Learned estimates of DFT results for real and hypothetical materials (not first-principles results).

When aluminum silicon oxynitride glass (Al0.52Si0.48O0.679N0.707) is calculated with ML-r²SCAN+rVV10 (remark: a learned potential made the glass), the Young's modulus E is 186 GPa.
When S0.38Si0.28Ge0.18Se0.16 glass is calculated with ML-HSE06 (remark: a learned potential made the glass), the predicted gap without tail states is 2.5 eV.